Estimates for ideal, clean interfaces

surrogate r2SCAN+rVV10 gives a tetragonal Zr₃Te(101)/tetragonal Sn(100) junction a W_sep of 2 J/m2. surrogate r2SCAN+rVV10 gives Y(0001) on SiO2(100) (rutile structure) (remark: this method failed a lab check: a work of adhesion's change between two substrates) a W_sep of 1.8 J/m2.